Surrogate-model predictions

surrogate HSE06 run on diamond cubic Si, Cd_Si-Cu_i pair finished: binding energy (positive if they attract) (between neutral defects) = 1.5 eV
ML-HSE06 run on 4H-SiC, F substituting for C with a single Hf atom replacing Si as its nearest neighbour finished: binding energy (positive if they attract) (between neutral defects) = 1.7 eV